Surrogate-model predictions

When the F_C-C_i pair in 4H-SiC is calculated with ML-estimated HSE06, the binding energy, neutral complex from neutral partners is 4.99 eV.
We ran ML-HSE06 on the first-neighbour pair formed by Ag substituting for Al and a single Ag atom replacing Al in wurtzite AlN and found that its pair binding energy at total charge 0 is 0.51 eV.
When the Ge_Ga-Nb_Ga pair in wurtzite GaN is calculated with ML-HSE06, the binding energy of the pair in charge state +1 is 0.08 eV.
We ran ML-predicted HSE06 on a complex of a single Na atom replacing Hf and a vacancy left by a missing O atom at nearest-neighbour separation in monoclinic HfO2 and found that its neutral binding energy is 6.95 eV.
We ran ML-predicted HSE06 on the nearest-neighbour pair of Y substituting for Al and the P-on-O substitution in corundum (Al2O3) and found that its pair binding energy at total charge 0 is 0.22 eV.
We ran estimated HSE06 on Be substituting for Hf and Mg occupying one Hf site side by side in HfSiO4 (space group I41/amd) and found that its stabilization energy of the pair in Be_Hf(-2) + Mg_Hf(-2) → Be_Hf–Mg_Hf(-4) is -1.13 eV.
When Si on Zr's site next to Zn on Hf's site in Hf0.5Zr0.5O2 in hafnia's polar orthorhombic form, with Hf and Zr in alternate (001) planes is calculated with ML-estimated HSE06 (remark: shallow levels aren't counted), the transition level above valence band (-2/-4) is 5.35 eV.
We ran ML-predicted HSE06 on the Cl_O-O_Y pair in cubic Y2O3 (remark: shallow levels aren't counted) and found that its transition level below conduction band (-1/-2) is 1.98 eV.
When the Ti_Be-F_i pair in bromellite (BeO) is calculated with surrogate HSE06, the energy gain upon Ti_Be(0) + F_i(-1) → Ti_Be–F_i(-1) is 0.93 eV.
When the P_Ge-Zn_Si pair in SiGe, ordered as zinc blende (the real alloy is random) is calculated with estimated HSE06, the binding energy (positive if they attract) (between neutral defects) is 1.89 eV.
When N on the S site paired with a S vacancy with charge +1 in ZnS (zinc-blende) is calculated with ML-estimated r2SCAN, the migration barrier is 1.99 eV.
When interstitial vanadium complexed with bromine on the oxygen site in tetragonal rutile SnO2 is calculated with ML-hybrid DFT (HSE06), the pairing energy for neutral pair from neutral constituents (positive means attraction) is 0.22 eV.
When the first-neighbour pair formed by the Be interstitial and a single K interstitial in sinoite (Si2N2O) is calculated with ML-predicted HSE06 (remark: shallow levels aren't counted), the position of the +1/-1 level above the VBM is 5.24 eV.
When In on Ga's site next to Si on Ga's site in zinc-blende GaAs (space group F-43m) is calculated with estimated HSE06, the binding energy (positive if they attract) (Fermi level at mid-gap) is 0.02 eV.
We ran estimated HSE06 on C on Zn's site next to interstitial Fe in wurtzite ZnO and found that its binding energy associated with C_Zn(+2) + Fe_i(+2) → C_Zn–Fe_i(+4) is -0.34 eV.
When a Sc_Si substitution beside arsenic at a silicon site in α-quartz SiO2 (space group P3221) is calculated with surrogate HSE06, the binding energy when E_F lies at the conduction band's bottom is -0.52 eV.
When W migration by the vacancy mechanism in ZnSe (space group F-43m) (zinc-blende, on Zn's site, paired with a vacancy of Zn, charge -3) is calculated with ML-r2SCAN, the hopping barrier for long-range diffusion is 1.72 eV.
We ran ML-HSE06 on Na on Zr's site next to interstitial C in monoclinic ZrO2 (space group P21/c) (remark: shallow levels aren't counted) and found that its +1/-2 charge-state transition energy above the VBM is 3.53 eV.
We ran ML-estimated HSE06 on the nearest-neighbour configuration of the Ge-on-Ga substitution and Ta at a site normally held by Zn in InGaZnO4 (space group P2/m) (an ordered alloy) and found that its binding energy (positive if they attract) (Ge_Ga(+1) + Ta_Zn(+3) → Ge_Ga–Ta_Zn(+4)) is -0.84 eV.
We ran estimated HSE06 on an interstitial Ni atom and Cu on the W sublattice side by side in 2H-WS2 (remark: shallow levels aren't counted) and found that its CBM-referenced depth of ε(-1/-2) is 0.62 eV.
We ran ML-predicted HSE06 on Pd on Si's site next to S on Si's site in silicon and found that its binding energy of the +1 complex is 1.54 eV.
We ran surrogate DFT-HSE06 on Nb on Mg's site next to interstitial vanadium (V, which isn't a vacancy) in MgO (space group Fm-3m) (remark: shallow levels aren't counted) and found that its trap level Et − Ev (4+/3+) is 2.94 eV.
We ran surrogate HSE06 on an I atom occupying an O site paired with a N_i interstitial in rutile TiO2 and found that its defect-pair binding energy for I_O(+1) + N_i(+2) → I_O–N_i(+3) is -0.25 eV.
We ran estimated HSE06 on the 1NN complex of the Re-on-Ga substitution with an interstitial Ga atom in beta-Ga2O3 (remark: shallow levels aren't counted) and found that its +6/+5 charge-state transition energy above the VBM is 0.77 eV.
When Si_int(0) in In0.5Ga0.5As, with In and Ga in alternate (001) planes (the real alloy is mostly random) is calculated with estimated r2SCAN, the migration barrier is 0.6 eV.
When Ag substituting for In immediately neighbouring substitutional Be on the In site in bixbyite In2O3 is calculated with surrogate HSE06, the stabilization energy of the pair in Ag_In(-2) + Be_In(-1) → Ag_In–Be_In(-3) is -0.51 eV.
We ran ML-predicted HSE06 on the nearest-neighbour pair of the Be-on-In substitution and Fe at an interstitial site in zinc-blende InP (remark: shallow levels aren't counted) and found that its transition level above valence band (+1/0) is 0.66 eV.
We ran estimated HSE06 on C on La's site next to interstitial Be in hexagonal La2O3 (remark: shallow levels aren't counted) and found that its energy of the +4/+3 transition above the valence band top is 0.24 eV.
When Hf on interstitial sites carrying total charge +2 in germanium is calculated with ML-estimated r2SCAN, the energy barrier for diffusion (excluding formation) is 1.53 eV.
When a calcium atom occupying a cadmium site next to hafnium on the cadmium site in zinc-blende CdTe is calculated with ML-estimated HSE06, the binding energy (attraction positive) for Ca_Cd(0) + Hf_Cd(+2) → Ca_Cd–Hf_Cd(+2) is 0.06 eV.
When interstitially diffusing Ta, q = 0 in ZnTe (zinc-blende) is calculated with estimated HSE06, the kinetic barrier to long-range diffusion is 1.36 eV.
We ran surrogate HSE06 on Re on Mo's site next to interstitial Co in 2H-MoS2 (space group P63/mmc) (remark: shallow levels aren't counted) and found that its transition level below conduction band (+1/0) is 0.52 eV.